Learned estimates of DFT results for real and hypothetical materials.

[ML-r²SCAN] rhombohedral Ir₃Zn₂Pt₂ (R-3m): imaginary dielectric function ε2 (interband only) at 5 eV = 6.39